{"formula": "K3Cu2Ag4Cl12", "sg": "P-3m1, No. 164", "xc": "ML-HSE06 hybrid DFT", "predicted band gap [eV]": 0.0}
{"formula": "Mn2In2C3", "sg": "Pm", "case": "(10-1) surface", "xc": "ML-r2SCAN meta-GGA", "work function φ [eV]": 4.1}
{"formula": "BaO2", "sg": "I4/mmm", "case": "I on O's site", "xc": "ML-r2SCAN with HSE06 band edges", "remark": "further charges may be stable", "(+/0) thermodynamic transition level above the valence band edge [eV]": 1.8}
{"formula": "cubic PbTiO3(100) with a TiH2(112) overlayer", "xc": "ML-r2SCAN+rVV10 with HSE06 band edges", "remark": "this method failed a lab check", "Ec − EF at the interface [eV]": 0.1}
{"formula": "melt-quenched amorphous Si0.81Sr0.12Ti0.07O0.96N0.61", "xc": "ML-r2SCAN meta-GGA", "remark": "a learned potential made the glass", "formation energy E_f [eV atom⁻¹]": -2.2}
{"formula": "LaAlO3/BaSn0.5Ge0.5O3 heterojunction on BaSnO3(001)", "xc": "an ML model of a dielectric-dependent hybrid with spin–orbit coupling", "remark": "this method failed a lab check", "hole barrier from the first layer into the second layer [eV]": 0.3}
{"formula": "KLaO2(0001) grown on ε-GaSe(0001)", "xc": "ML-r2SCAN+rVV10", "remark": "this method failed a lab check", "work of separation per unit area [J m-2]": 0.2}
{"formula": "Lu15AlO16Se8(001)", "sg": "Cm, No. 8", "xc": "ML-r2SCAN+U", "ionization energy [eV]": 5.6}
{"formula": "largely disordered NbBe on amorphous HfO2", "xc": "ML-r2SCAN meta-GGA", "remark": "a learned potential made the glass", "unrelaxed Wad [J m-2]": 3.4}
{"formula": "Mg2InSbTe2(11-20)", "sg": "P3m1, No. 156", "case": "from the bulk band edges", "xc": "ML-r2SCAN+rVV10", "ionization energy [eV]": 5.1}
{"formula": "melt-quenched amorphous In51Se49", "xc": "ML-r2SCAN with HSE06's shift", "remark": "a learned potential made the glass; this method failed a lab check", "predicted Tauc bandgap Eg [eV]": 1.3}
{"formula": "Rb2GaAs2(10-2)", "sg": "P21/c, No. 14", "case": "from the bulk band edges", "xc": "ML-HSE06 hybrid DFT", "ionization energy [eV]": 2.8}
{"formula": "InP3 deposited on GaAs(001)", "xc": "ML-r2SCAN meta-GGA", "interface energy [J m-2]": 0.8}
{"formula": "Zn3Ge2(10-14)", "sg": "R-3c, No. 167", "xc": "an ML model of the study of adsorption in HSE06 (starting from r2SCAN+rVV10's structures)", "hybrid-DFT (HSE06) adsorption energy for *S [eV]": -0.6}
{"formula": "In0.8125Ga0.1875As0.5625P0.4375/In0.25Al0.75As0.75Sb0.25 heterojunction on InAs(110)", "xc": "ML-HSE06 with spin–orbit coupling", "remark": "this method failed a lab check", "hole barrier from the first layer into the second layer [eV]": -0.1}
{"formula": "K2CdO(O2)", "sg": "Cc, No. 9", "xc": "ML-r2SCAN+rVV10", "CBM effective mass [m₀]": 0.9}
{"formula": "La3MnInS7(11-20)", "sg": "P63, No. 173", "case": "from the bulk band edges", "xc": "ML-r2SCAN meta-GGA", "ionization energy [eV]": 4.1}
{"formula": "CoAl(110)/rock salt-structured KBr(001)", "xc": "ML-r2SCAN+rVV10", "remark": "this method failed a lab check", "interface separation energy [J m-2]": 0.3}
{"formula": "melt-quenched amorphous SiO2-ZrO2-La2O3-TiO2 (molar ratio 41.6:36:12.4:10.1)", "xc": "ML-r2SCAN+rVV10", "remark": "a learned potential made the glass", "ΔEf [eV atom⁻¹]": -3.4}
{"formula": "CeO2(111) grown on SrAgP(10-14), lattice match 2", "xc": "ML-r2SCAN+rVV10 with HSE06 band edges", "hole barrier from the film into the substrate [eV]": -3.0}
{"formula": "Fm-3m PbF2(110) on P6/mmm Li3N(11-20)", "xc": "ML-r2SCAN+rVV10", "remark": "this method failed a lab check", "work of separation per unit area [J m-2]": 1.6}
{"formula": "Ca0.5Pb0.5HfO3/SrSnO3 heterojunction on AgTa0.25Nb0.75O3(001)", "xc": "an ML model of a dielectric-dependent hybrid with spin–orbit coupling", "remark": "this method failed a lab check", "electron barrier from the first layer into the second layer [eV]": -1.6}
{"formula": "Cs4VS5", "sg": "C2/m, No. 12", "xc": "ML-r2SCAN, quasi-harmonic to first order", "αV/3 at room temperature (r2SCAN) [ppm/°C]": 29}
{"formula": "MgNi2MoO6", "sg": "P1, No. 1", "xc": "ML-r2SCAN+U", "bulk modulus [GPa]": 158}